| Compound | Space group | Method | Result |
|---|---|---|---|
| BaCuGaSn2 | I-4m2 | ML-r²SCAN | bare plasma frequency ω<sub>pl</sub> 3.2 eV |
| PdCo<sub>2</sub>Y<sub>3</sub> | P4/mmm | ML-r²SCAN | bare plasma frequency ω<sub>pl</sub> 3.9 eV |
| Mo<sub>5</sub>W<sub>4</sub>Nb | P4/mmm | ML-r²SCAN | bare plasma frequency ω<sub>pl</sub> 6.8 eV |
| SnPdRuMg | Pmmm | ML-r²SCAN | bare plasma frequency ω<sub>pl</sub> 4.3 eV |
| CuIn<sub>4</sub>Pd<sub>3</sub> | C2/m | ML-r²SCAN | bare plasma frequency ω<sub>pl</sub> 6.6 eV |
| Sn<sub>2</sub>Rh<sub>2</sub>Pr | I4/mmm | ML-r²SCAN | bare plasma frequency ω<sub>pl</sub> 4.0 eV |
| Cu<sub>2</sub>RhZr | I-4m2 | ML-r²SCAN | bare plasma frequency ω<sub>pl</sub> 4.6 eV |
| ScC<sub>3</sub> | P6<sub>3</sub>/mmc | ML-r2SCAN, from the Fermi surface | mean plasma energy ħω_p 6.0 eV |